We used a machine-learned model to estimate what the named method would give for every value below; these are not calculations or measurements. Some random noise has been added.

In the case of the first-neighbour pair formed by one Sb atom in place of a host O atom and a single Hf interstitial in Si2N2O (Cmc21) (remark: all defects neutral), the binding energy from estimated HSE06 is 4.8 eV.
In this work, the interstitial-to-cluster binding energy for the N4V cluster in germanium after capturing Cu at an interstitial site (remark: all defects neutral) at the estimated HSE06 level is 1.54 eV.
For a system consisting of germanium containing one Cr atom in an interstitial position and substitutional Ga as nearest neighbours, the estimated HSE06 neutral-pair binding energy is 1.3 eV.
The short answer is that the estimated HSE06 binding energy (energy released when two neutral defects form a neutral pair) for an interstitial Na atom and the Ga_Mo substitutional defect on neighbouring sites in bulk 2H-MoS2 is about 1.4 eV.
Estimated r2SCAN | the C_Si substitutional defect at the buried interface of Hf3Si2-covered Si(001) (remark: an idealized interface) | solute segregation energy (energy with the dopant at its preferred interface site less that with it in the semiconductor) | -0.86 eV
At the estimated HSE06 level, the defect-defect binding energy for a substitutional Mo atom in the first coordination shell of Pd substituting for Ge in Ge (remark: all defects neutral) is 0.87 eV.
For the first-neighbour pair formed by a single Li interstitial and substitutional Cr on the Si site in SiO2 (P3221), the pair binding strength (energy by which the neutral pair lies below its separate neutral constituents) at the estimated HSE06 level of theory is about 5.75 eV.
Estimated HSE06 binding energy (cost of moving the two defects far apart, all species neutral) for fluorite CeO2 containing one Ru atom in an interstitial position and one Zn atom in an interstitial position as nearest neighbours: 0.3 eV.
